The ML-estimated S-wave velocity of Mg2Ge0.49Sn0.2Si0.3Sb0.01, for what it's worth, is 3.75 km·s⁻¹.